Q: What does ML-r2SCAN+U give for AlCoGeO4 (P4122, No. 91) (at 300 K)?
A: The isotopically pure lattice thermal conductivity is 19 W/(m K).

Q: What does ML-DD-RSH-CAM give for a lithium-on-zinc antisite in LiZn(CO3)(OH) (Pmn21, No. 31) (remark: further charges may be stable)?
A: The transition level above valence band (0/-1) is 3.1 eV.

Task: estimate the ML-HSE06+SOC result for the InP–AlxGa1−xAs (x = 0.5) heterointerface on InP(001) (remark: this method failed a lab check).
Answer: electron barrier from the first layer into the second 0.4 eV

Q: What does an ML model of the study of a defect (r2SCAN, against HSE06's band edges) give for interstitial Mg in CoAs3 (Im-3) (remark: further charges may be stable)?
A: The defect's formation energy in mid-gap, under the growth that favours it is 2.2 eV.

Q: What does ML-r²SCAN give for Nb4Ni3Ge7 (F222)?
A: The bulk modulus is 170 GPa.

Q: What does ML-r²SCAN give for O6PtTi2 (P42/mnm, No. 136)?
A: The electronic permittivity by r2SCAN is 7.7.

Task: estimate the ML-r²SCAN result for CaSn3Sr2Zn3 (P3m1, No. 156).
Answer: bulk modulus 45 GPa

Q: What does ML-r2SCAN+rVV10 give for the (10-17) surface of CdGa4As4Te (R3m)?
A: The ionization potential is 5.2 eV.

Task: estimate the ML-r2SCAN+rVV10 with HSE06 band edges result for Nb(110) on ThO2(110) (fluorite structure).
Answer: electron barrier 1.9 eV

Q: What does ML-r2SCAN with hybrid band edges give for amorphous Ga0.7Al0.3O1.09N0.27 on 4H-SiC (remark: a learned potential made the glass; this method failed a lab check)?
A: The electron barrier is -0.8 eV.

Task: estimate the ML-r2SCAN+rVV10 result for Rb4SrI6 (R-3c).
Answer: shear modulus 6 GPa

Q: What does ML-r2SCAN+rVV10 give for Ga17Ge36Te11Se36 glass (remark: a learned potential made the glass)?
A: The Young's modulus is 38 GPa.

Task: estimate the ML-r²SCAN result for MoNi6Si (Fm-3m, No. 225).
Answer: shear modulus 98 GPa

Task: estimate the ML-r²SCAN result for the F6Ga2Np (01-13) surface (P-3m1, No. 164) (from the bulk band edges).
Answer: ionization potential 5.5 eV

Task: estimate the ML-r2SCAN with HSE06 band edges result for a vanadium-on-indium antisite in indium vanadate-III (remark: further charges may be stable).
Answer: transition level above valence band (+1/0) 2.5 eV

Q: What does an ML model of a dielectric-dependent hybrid+SOC give for the β-(AlxGa1−x)2O3 (x = 0.375)–β-AlxIn1−xGaO3 (x = 0.75) heterointerface on β-Al0.75In0.25GaO3(−201) (remark: this method failed a lab check)?
A: The hole barrier from the first layer into the second is -0.2 eV.